Si0.66Sc0.25Y0.09O0.993N0.558 glass was studied in an ML model of a learned potential, where its mass density ρm equals 3.19 g/cm3. Within ML-r2SCAN+rVV10, triclinic C10H12ClNO3S (space group P-1, no. 2) is found to have an effective mass (holes) of 10.5 m0. Within ML-r2SCAN, the (1-10) face of triclinic Mg16Ge15O46(CO2) (space group P-1, no. 2) is found to have a γ_surf of 1.29 J m⁻². Within ML-r2SCAN+rVV10, Ga(010) on AlF3(11−20) (rhombohedral trifluoride structure) (remark: this method failed a lab check) is found to have an interfacial cleavage energy of 0.25 J m⁻². Within ML-r2SCAN+rVV10, the point defect Va_Se⁰ in tetragonal Mg2PbSe4 (space group I-4, no. 82) (Se-rich) is found to have a defect formation energy of 1.41 eV. Within ML-r2SCAN+rVV10, (ZnO)0.832(Ga2O3)0.081(SnO2)0.086 glass (remark: a learned potential made the glass) is found to have a material density of 5.63 g/cm3. Within ML-r2SCAN+rVV10, monoclinic Cs2NiTeO2 (space group P21/m, no. 11) (remark: without LO-TO splitting) is found to have a highest optical phonon frequency at Γ of 722 1/cm. (SiO2)0.895(B2O3)0.061(Al2O3)0.044 glass was studied in ML-r2SCAN+rVV10 (remark: a learned potential made the glass), where its E equals 63 GPa.